Compound & Space group & System & Theory & Remark & (+1/0) defect level above the top of the valence band [eV] \\
\hline
MgTe2Zn & P3m1 & antisite tellurium on the zinc sublattice (Te_Zn) & ML-DFT-HSE06 & further charges may be stable & 0.6 \\
O4Sn2Ti & P42/mbc & vanadium-on-tin substitution & ML-DD-RSH-CAM & further charges may be stable & 0.9 \\
BaCdLa2S5 & Pmm2 & antisite lanthanum on the cadmium sublattice (La_Cd) & ML-r2SCAN with HSE06 band edges & further charges may be stable & 2.3 \\
AlOScSi & P63mc & boron-on-aluminum substitution (B_Al) & ML-DD-RSH-CAM & further charges may be stable & 0.0 \\
Ba2GaGeN & P21/m & selenium-on-nitrogen substitution (Se_N) & ML-r2SCAN+rVV10 with HSE06 band edges & further charges may be stable & 0.4 \\
ScSe3Y & C2/m & zirconium-on-scandium substitution (Zr_Sc) & ML-DFT-HSE06 & further charges may be stable & 1.4 \\
GaInO3 & P63/mmc & hydrogen interstitial (H_i) & ML-DFT-HSE06 & further charges may be stable & 3.3 \\
BCsF4 & Pnma & silicon-on-boron substitution (Si_B) & ML-DFT-HSE06 & further charges may be stable & 7.1 \\
CMgN2 & P63/mmc & silicon-on-nitrogen substitution (Si_N) & ML-DFT-HSE06 & further charges may be stable & 2.2 \\
GaN & P63mc & carbon-on-nitrogen substitution (C_N) & ML-DFT-r2SCAN & further charges may be stable & 0.2 \\
ZnAlPSe & R3m & Fe on Zn's site & ML-r2SCAN with HSE06 band edges & further charges may be stable & 0.6 \\
BaHgS2 & Pmc21 & F on S's site & ML-r2SCAN+rVV10 with HSE06 band edges & further charges may be stable & 1.5 \\
C13H15ClO7 & P1 & Sn on H's site & ML-DD-RSH-CAM & further charges may be stable & 3.1 \\
BeMgSe2 & R3m & antisite selenium on the beryllium sublattice (Se_Be) & ML-DFT-HSE06 & further charges may be stable & 0.7 \\
AlInAg$_2$Se$_4$ & I$\bar{4}$ & Er-on-Ag substitution & ML-DFT-HSE06 & further charges may be stable; 4f levels left out & 1.6 \\
BeCd2Se3 & Cmc21 & phosphorus-on-cadmium substitution (P_Cd) & ML-r2SCAN+rVV10 with HSE06 band edges & further charges may be stable & 1.6 \\
AsLi6Sb & I41/amd & native antimony interstitial (Sb_i) & ML-r2SCAN with HSE06 band edges & further charges may be stable & 0.6 \\
Lu4IrPt2S8O4 & P-3 & interstitial Lu & ML-r2SCAN with HSE06 band edges & further charges may be stable & 1.2 \\
Se4Te2W3 & P-6m2 & copper-on-tellurium substitution (Cu_Te) & ML-DD-RSH-CAM & further charges may be stable & 0.3 \\
AgBiP2Se6 & R-3 & Br on Se's site & ML-r2SCAN+rVV10 with HSE06 band edges & further charges may be stable & 1.0 \\
PdZrO3 & P21/m & O vacancy & ML-r2SCAN with HSE06 band edges & further charges may be stable & 1.0 \\
α-Bi2Mo3O12 & - & fluorine-on-oxygen substitution (F_O) & ML-DFT-HSE06 & further charges may be stable & 2.9 \\
CdS & F-43m & strontium-on-cadmium substitution (Sr_Cd) & ML-r2SCAN with HSE06 band edges & further charges may be stable & 0.1 \\
Cu2Ga2STe3 & C2 & silicon-on-gallium substitution (Si_Ga) & ML-DD-RSH-CAM & further charges may be stable & 1.5 \\
BiOCl & P4/nmm & N on O's site & ML-DFT-HSE06 & further charges may be stable & 1.0 \\
CaCd16Mg7S16Se8 & P222 & phosphorus-on-sulfur substitution (P_S) & ML-DFT-HSE06 & further charges may be stable & 0.5 \\
MoO3 & P21/m & hydrogen interstitial (H_i) & ML-DFT-HSE06 & further charges may be stable & 2.4 \\
CdTe2Zn & P-4m2 & antisite tellurium on the zinc sublattice (Te_Zn) & ML-DFT-HSE06 & further charges may be stable & 0.4 \\
Y6WO12 & R-3 & Cr on Y's site & ML-r2SCAN with HSE06 band edges & further charges may be stable & 1.9 \\
C4CoO4Rb & C2/c & nitrogen-on-oxygen substitution (N_O) & ML-DFT-HSE06 & further charges may be stable & 0.7 \\
Ca4SiSn2GeAs8 & P1 & P on Si's site & ML-DD-RSH-CAM & further charges may be stable & 1.1 \\
Li2Pd4O9 & C2/m & interstitial Li & ML-DFT-HSE06 & further charges may be stable & 2.1 \\